crystal	symmetry	system	functional	remark	result
BaZnOSe	P6$_{3}$mc	(10$\bar{1}$0) face	ML-r2SCAN+rVV10	-	valence band maximum below the vacuum level 4.73 eV
Ca4SrSe5	R-3m	at 300 K	ML-r2SCAN+rVV10	-	phonon thermal conductivity of the isotopically pure crystal 9.3 W m⁻¹ K⁻¹
Sr$_{2}$CoTcO$_{6}$	I4/m	neutral vacant O site (Va$_\text{O}$), μ_O at the O-rich limit	ML-r2SCAN	-	E$_{f}$ 3.45 eV
Zn$_{5}$In$_{4}$Sb$_{4}$Se$_{5}$	Imm2	(011) face	ML-r2SCAN+rVV10	-	valence band maximum below the vacuum level 5.18 eV
CaMg$_{2}$Rh	R$\bar{3}$	-	ML-r2SCAN	-	formation energy from the elements -0.34 eV per atom
film of rhombohedral NaInSe$_{2}$ (11$\bar{2}$0) on orthorhombic RuP$_{2}$ (101)	-	-	ML-r2SCAN+rVV10	this method failed a lab check	work of separation 1.13 J/m^2
La$_{6}$Ag$_{2}$SnPdO$_{8}$F$_{10}$	P$\bar{4}$	at T = 300 K	ML-r2SCAN	-	phonon thermal conductivity of the isotopically pure crystal 1.73 W m⁻¹ K⁻¹
Y$_{4}$CoIn$_{3}$	Pmm2	(112) face	ML-r2SCAN	-	surface energy σ 1.04 J/m^2
GeHfO32W7Y7	P1	-	ML-r2SCAN+U	-	G 69 GPa
BaGeAs$_{2}$	I$\bar{4}$2d	temperature: 300	ML-r2SCAN+rVV10	-	isotope-pure κ$_{ph}$ at T = 300 K, averaged over directions (BTE, r2SCAN) 0.84 W m⁻¹ K⁻¹
In$_{2}$SnGe$_{3}$Bi$_{4}$	P$\bar{4}$m2	-	ML-r2SCAN+rVV10	-	bare plasma frequency ω$_{pl}$ 4.55 eV
KNaPuCl$_{6}$	P$\bar{3}$1c	-	ML-r2SCAN+U+rVV10	-	hole effective mass 14.1 mₑ
I41/amd Mg2NF(101) on P63/m Si3N4(10-10)	-	-	ML-r2SCAN+rVV10 with HSE06 band edges	-	valence band step from Si$_{3}$N$_{4}$ to Mg$_{2}$NF 0.59 eV
BaCaS$_{2}$	Pnma	at T = 300 K	ML-r2SCAN	-	phonon thermal conductivity of the isotopically pure crystal 2.53 W m⁻¹ K⁻¹
Si (111)–TiB interface, with Te segregated at the interface	-	-	ML-r2SCAN with HSE06 band edges	this method failed a lab check	electron Schottky barrier 0.26 eV
film of trigonal MgAl$_{2}$C$_{2}$ (0001) on cubic SrZrO$_{3}$ (100)	-	-	ML-r2SCAN+rVV10	this method failed a lab check	work of separation 1.89 J/m^2
Ba$_{2}$TmAsSe$_{5}$	P$\bar{1}$	-	ML-HSE06	4f levels left out	predicted energy band gap 1.97 eV
CeRhGe	Pnma	(101) face	ML-r2SCAN	-	work function 2.54 eV
AgSbAsO$_{6}$	C2/c	neutral vacant O site (Va$_\text{O}$), μ_O at the O-rich limit	ML-r2SCAN	-	E$_{f}$ 2.11 eV
non-crystalline Ge$_{0.27}$Te$_{0.44}$S$_{0.29}$	-	-	ML-r2SCAN+rVV10	a learned potential made the glass	Young modulus 19.8 GPa
CdPSe$_{3}$ bilayer	-	-	ML-r2SCAN+rVV10	this method failed a lab check	work of separation 0.249 J/m^2
PtO$_{2}$	Pnnm	-	ML-r2SCAN	without LO-TO splitting	highest Γ-point phonon frequency 711 1/cm
non-crystalline Si$_{0.77}$P$_{0.15}$B$_{0.08}$O$_{2.035}$	-	-	ML-r2SCAN+rVV10	a learned potential made the glass	material density 2.23 g/cc
Li7Mg2	P-3m1	-	ML-r2SCAN	-	G 7.8 GPa
junction between InGaAs (In content 25%) and Al$_{0.5}$Ga$_{0.5}$As$_{0.8125}$Sb$_{0.1875}$, pseudomorphic on InP(001)	-	-	ML-HSE06 + SOC	this method failed a lab check	valence band step from Al$_{0.5}$Ga$_{0.5}$As$_{0.8125}$Sb$_{0.1875}$ to In$_{0.25}$Ga$_{0.75}$As 0.07 eV
Ni$_{3}$CoO$_{6}$	Pc	-	ML-B3LYP	-	ε$_{∞}$ 11.6
In$_{2}$TiO$_{5}$	Pnma	-	ML-r2SCAN, quasi-harmonic to first order	-	α$_{V}$/3 at 300 K (r2SCAN) 6.4 ppm/°C
Hf2CuN	Cmcm	-	ML-r2SCAN	-	G 89 GPa
junction between La$_{0.5}$Bi$_{0.5}$Sc$_{0.5}$In$_{0.5}$O$_{3}$ and Ba$_{0.5}$Pb$_{0.5}$SnO$_{3}$, pseudomorphic on AgNbO$_{3}$(001)	-	-	an ML model of a dielectric-dependent hybrid + SOC	this method failed a lab check	conduction band step from La$_{0.5}$Bi$_{0.5}$Sc$_{0.5}$In$_{0.5}$O$_{3}$ to Ba$_{0.5}$Pb$_{0.5}$SnO$_{3}$ -1.64 eV
Ag$_{2}$WS$_{4}$	I$\bar{4}$2m	-	ML-HSE06	-	ε$_{∞}$ 5.43
Pd$_{12}$Ga$_{3}$Al	P4/mmm	-	ML-HSE06	-	predicted energy band gap 0.00 eV
GeSi$_{4}$C$_{5}$	I$\bar{4}$	-	ML-r2SCAN	-	conduction-band effective mass 0.35 mₑ